These calculated values have been blurred a little, so none is exact

Within approximate hybrid DFT (HSE06), the (C_{O} + V_{O}) complex in monoclinic HfO2 (P21/c, no. 14) is found to have a (-1/-2) defect level below the bottom of the conduction band of 0.23 eV.